# Values estimated by a neural network for possibly hypothetical materials

triclinic ordered In$_{0.25}$Ga$_{1.75}$O$_{3}$ (P$\bar{1}$, #2), Sn$_{\mathrm{In}}$ center, in the growth regime where the defect forms most readily / ML-r2SCAN with HSE06 band edges (remark: further charges may be stable) / defect formation energy with E$_{F}$ halfway between the VBM and CBM -1.2 eV
trigonal Cu$_{5}$Zn$_{9}$LaSr$_{2}$Si (P$\bar{3}$, #147) / ML-DFT (r2SCAN) / modulus of rigidity (G) 27 GPa
trigonal ordered Ga$_{0.5}$Al$_{1.5}$O$_{3}$ (P321, #150), (30$\bar{3}$2)-oriented surface, from the bulk band edges / ML-DFT (r2SCAN) / ionisation energy 7.9 eV
a-HfO$_{2}$-CaO (molar ratio 56:44) / ML-r2SCAN+rVV10 (remark: a learned potential made the glass) / density (d) 6.7 g/cm^3
triclinic V$_{4}$Si$_{4}$O$_{13}$ (P$\bar{1}$, #2) / ML-r2SCAN+U, with HSE06's ε∞ / static dielectric constant 9
monoclinic AuScO$_{3}$ (P2$_{1}$/m, #11) / ML-DFT (r2SCAN) / estimated VBM–CBM gap 1.6 eV
In$_{0.375}$Ga$_{0.625}$As$_{0.6875}$Sb$_{0.3125}$–InAlAs (In fraction 0.875) heterointerface grown on In$_{0.125}$Al$_{0.875}$Sb(110) / ML-HSE06+SOC (remark: this method failed a lab check) / conduction band lineup (second layer measured from the first layer) 0.0 eV
AlAsSb (Sb fraction 0.625)–Al$_{0.125}$Ga$_{0.875}$As$_{0.375}$Sb$_{0.625}$ heterointerface grown on InP(001) / ML-HSE06+SOC (remark: this method failed a lab check) / conduction band lineup (second layer measured from the first layer) -0.2 eV